Mg4Al2NiHgS9 [P1, #1] by ML-r2SCAN+rVV10 => μ_0M_s 0.008 T